ML estimates for known or invented materials (not first-principles results):

Ba2O2 (P63/mmc, no. 194) by ML-DFT-r2SCAN -> average linear thermal expansivity at T = 300 K 15.7 10⁻⁶/K